Estimated by a model fitted to DFT

ML-r2SCAN+rVV10 predicts that AlB2-type YbSi<sub>2</sub>(10-11) on a hexagonal MoTe<sub>2</sub>(0001) substrate (remark: this method failed a lab check: work of separation) has a work of separation (WoS) of 0.51 J m-2.